# Neural-network predictions for real and hypothetical materials (not first-principles results)

ML-DFT (r2SCAN) run on rhombohedral W2Ag3Li3O6F6 (R-3, #148) (remark: without LO-TO splitting) finished: highest zone-center phonon frequency = 898 cm⁻¹
ML-r2SCAN+rVV10 run on tetragonal InSrBTe4 (P4/nbm, #125) (remark: without LO-TO splitting) finished: highest zone-center phonon frequency = 496 cm⁻¹
ML-DFT (r2SCAN) run on trigonal Ga5Nd3SiO14 (P3, #143) (remark: without LO-TO splitting) finished: highest zone-center phonon frequency = 946 cm⁻¹
ML-r2SCAN+rVV10 run on orthorhombic In4BaTe7 (Pmn21, #31) (remark: without LO-TO splitting) finished: highest zone-center phonon frequency = 196 cm⁻¹